A fitted model's guesses:

Crystal & Space group & Case & Theory & Remark & Result \\
\hline
CuMg(SO4)2 & P21/c & P on S's site & ML-r²SCAN with HSE06 band edges & further charges may be stable & transition level ε(1+/0) measured from the VBM 0.57 eV \\
calcium aluminum oxide Ca$_{2}$Al$_{4}$O$_{11}$ & C2/c, monoclinic & calcium vacancy diffusion, ion charge: 3, path: the easiest & ML-HSE06 on a learned potential's paths & - & barrier height for migration 1.70 eV \\
radium molybdenum fluoride Ra$_{2}$MoF$_{8}$ & I$\bar{4}$m2, tetragonal & - & ML-r²SCAN+U & - & estimated VBM–CBM gap 2.33 eV \\
K8ZnTl10 & P4/nnc & (100) surface, from the bulk band edges & ML-hybrid DFT (HSE06) & - & valence band maximum below the vacuum level 2.63 eV \\